Machine-learning estimates, not calculations

formula & symmetry & system & method & remark & result \\
\hline
monoclinic HfO2 & P21/c & O_Hf-Cu_i pair & ML-predicted HSE06 & - & binding energy (positive if they attract) (O_Hf(0) + Cu_i(+2) → O_Hf–Cu_i(+2)) 1.31 eV \\
α-quartz SiO2 & - & Cu substituting for Si immediately neighbouring one P atom in place of a host Si atom & surrogate HSE06 & shallow levels aren't counted & position of the +1/0 level above the VBM 0.82 eV \\
HfZrO4 & Pc & La on Zr's site next to interstitial C, an ordered alloy & surrogate HSE06 & - & neutral complex dissociation energy 2.96 eV \\
alpha-Al2O3 & R-3c & Nb substituting for Al with a single Sn atom replacing Al as its nearest neighbour & ML-predicted HSE06 & shallow levels aren't counted & transition level for -1/-2 relative to the VBM 7.34 eV \\
4H-SiC & P63mc & complex of Ge occupying one C site and a single Si vacancy at nearest-neighbour separation & estimated HSE06 & - & neutral binding energy 2.91 eV \\
wurtzite ZnO & P63mc & Cu atom at an interstitial site beside substitutional Si on the O sublattice & estimated HSE06 & - & binding energy of the pair in charge state +4 -0.68 eV \\
monoclinic ZrO2 & P21/c & extra, interstitial N atom beside substitutional N on the O sublattice & surrogate HSE06 & - & neutral binding energy 2.35 eV \\